Surrogate-model predictions

| crystal | symmetry | case | functional | remark | result |
|---|---|---|---|---|---|
| tungstenite (tungsten disulfide) | P6_3/mmc | complex formed by C replacing S and Ge replacing W (C_S–Ge_W) | ML-estimated HSE06 hybrid DFT | shallow levels aren't counted | (2−/−) defect level below the bottom of the conduction band 0.68 eV |
| low quartz (silica) | - | complex formed by S replacing O and Sr replacing Si (S_O–Sr_Si) | surrogate HSE06 hybrid DFT | shallow levels aren't counted | (−/0) defect level below the bottom of the conduction band 4.05 eV |
| CuAu-I ordered InGaAs2 | P-4m2 | S on As's site next to interstitial Cu, an ordered alloy | surrogate HSE06 hybrid DFT | shallow levels aren't counted | (0/2+) defect level below the bottom of the conduction band 0.09 eV |
| HZO | Pc | complex formed by Be replacing Zr and the K interstitial (Be_Zr–K_i), ordered alloy | ML-estimated HSE06 hybrid DFT | shallow levels aren't counted | (−/+) defect level below the bottom of the conduction band 4.42 eV |
| wurtzite AlN | P63mc | Ca on Al's site next to Fe on Al's site | ML-predicted HSE06 hybrid DFT | shallow levels aren't counted | (2−/−) defect level below the bottom of the conduction band 1.62 eV |
| cubic boron nitride | - | complex formed by Sc replacing B and Ta replacing B (Sc_B–Ta_B) | ML-predicted HSE06 hybrid DFT | shallow levels aren't counted | (0/+) defect level below the bottom of the conduction band 1.75 eV |
| rutile titanium dioxide | - | complex formed by Re replacing Ti and the Mn interstitial (Re_Ti–Mn_i) | ML-HSE06 hybrid DFT | shallow levels aren't counted | (3+/4+) defect level below the bottom of the conduction band 1.26 eV |
| wurtzite ZnO | P63mc | O on Zn's site next to interstitial H | ML-estimated HSE06 hybrid DFT | shallow levels aren't counted | (−/0) defect level below the bottom of the conduction band 0.75 eV |
| hafnon (hafnium silicate) | - | complex formed by Sn replacing Hf and a missing Hf atom (Sn_Hf–v_Hf) | ML-estimated HSE06 hybrid DFT | shallow levels aren't counted | (0/+) defect level below the bottom of the conduction band 6.33 eV |
| diamond-cubic germanium | Fd-3m | complex formed by a substitutional Au impurity and the Mn interstitial (Au_Ge–Mn_i) | ML-HSE06 hybrid DFT | shallow levels aren't counted | (0/+) defect level below the bottom of the conduction band 0.6 eV |
| ZrSiO4 | I41/amd | La on Zr's site next to Sr on Zr's site | surrogate HSE06 hybrid DFT | shallow levels aren't counted | (3−/−) defect level below the bottom of the conduction band 5.02 eV |
| ceria (CeO2) | Fm-3m | complex of an interstitial carbon atom and substitutional copper on the cerium site | ML-estimated HSE06 hybrid DFT | shallow levels aren't counted | (−/+) defect level below the bottom of the conduction band 0.8 eV |
| alpha-alumina | R-3c | complex formed by Li replacing Al and a missing Al atom (Li_Al–v_Al) | ML-estimated HSE06 hybrid DFT | shallow levels aren't counted | (0/+) defect level below the bottom of the conduction band 7.04 eV |
| alpha-quartz germanium dioxide | P3_121 | complex formed by Be replacing Ge and Hf replacing Ge (Be_Ge–Hf_Ge) | ML-estimated HSE06 hybrid DFT | shallow levels aren't counted | (0/+) defect level below the bottom of the conduction band 4.68 eV |
| 4H-SiC | P63mc | Al on C's site next to interstitial F | ML-predicted HSE06 hybrid DFT | shallow levels aren't counted | (+/2+) defect level below the bottom of the conduction band 2.38 eV |
| β-Ga2O3 | C2/m | Ba on Ga's site next to Be on Ga's site | surrogate HSE06 hybrid DFT | shallow levels aren't counted | (0/+) defect level below the bottom of the conduction band 3.21 eV |
| C-type yttrium oxide | - | complex formed by a missing O atom and the Mn interstitial (v_O–Mn_i) | ML-HSE06 hybrid DFT | shallow levels aren't counted | (+/2+) defect level below the bottom of the conduction band 2.42 eV |